# Properties predicted by machine learning for known or invented materials (not calculations)

With ML-r²SCAN, we obtain for Nb2CAs in P63/mmc a vibrational free energy (200 K) of 40.0 meV/atom. Calculations on BiGa3Sb2Se2 in P-4m2 with ML-r²SCAN yield a vibrational free energy (200 K) of -8.4 meV/atom. With ML-r²SCAN, we obtain for LuMg2NbO6 in P2_1/c, No. 14 a vibrational free energy (200 K) of 57.0 meV/atom. Calculations on CaGa2H4O6 in C2/c, No. 15 with ML-r²SCAN yield a vibrational free energy (200 K) of 137.3 meV/atom. Calculations on As6CdGe3K2Mg in Pm-3m, No. 221 with ML-r²SCAN yield a vibrational free energy (200 K) of -5.1 meV/atom. With ML-r²SCAN, we obtain for Al7Cu7Au3 in R-3m a vibrational free energy (200 K) of 10.9 meV/atom. With ML-r²SCAN+U, we obtain for Sr2ZnGe2O7 in P-421m a vibrational free energy (200 K) of 48.5 meV/atom. With ML-r²SCAN, we obtain for Al6MoO12 in R-3 a vibrational free energy (200 K) of 81.9 meV/atom.